# Predictions of a model fitted to DFT for materials that may not exist

With ML-HSE06 with spin–orbit coupling, we obtain for the InAsP (P content 81.25%)/CdS interface on a (001) GaAs substrate (remark: this method failed a lab check) a CBO (CdS relative to InAs0.1875P0.8125) of -0.3 eV. With ML-r2SCAN meta-GGA, we obtain for NpTa3B4O16 (C222) (remark: without LO-TO splitting) an ω_max(Γ) of 1061 cm-1. With ML-HSE06 with spin–orbit coupling, we obtain for the In0.125Al0.125Ga0.75P/GaAsSb (Sb content 6.25%) interface on a (110) GaP substrate (remark: this method failed a lab check) a VBO (In0.125Al0.125Ga0.75P relative to GaAs0.9375Sb0.0625) of -0.9 eV. With ML-r2SCAN+rVV10, we obtain for InAs(111)A on AgInS2(101) (remark: this method failed a lab check) a work of separation of 1.0 J/m^2.